Surrogate-model predictions

When diffusion of interstitial Cu in GeO2 [P3121] (α-quartz, neutral) is calculated with ML-predicted DFT-r2SCAN, the migration barrier is 0.26 eV.